# Neural-network predictions for possibly hypothetical materials

1. a-HfO2 with a crystalline Zr3WN4 metal gate, with 4.5 interfacial O atoms per nm²: ML-r2SCAN (remark: a learned potential made the glass; this method failed a lab check) effective work function (EWF) 4.21 eV
2. Tc3Sr2BaO9 in I4/mmm: ML-HSEsol predicted band gap 2.62 eV